These calculated values have been blurred a little, so none is exact

crystal, space group, case, theory, result
ZnSe, F-43m, "Li migration by the interstitial mechanism, zinc-blende, charge +1", approximate r2SCAN, activation energy for migration (in all three dimensions) 0.23 eV
HfO2, -, "interstitially diffusing Ta, q = +5, monoclinic", approximate r2SCAN, migration barrier (along [1 0 1]) 2.05 eV
SrTiO3, -, "Li on interstitial sites, q = +1, tetragonal", approximate r2SCAN, migration energy (in all three dimensions) 0.7 eV
AlN, -, "Zr interstitial with charge +2, wurtzite", approximate HSE06, kinetic barrier to long-range diffusion (within the (0 0 1) plane) 2.08 eV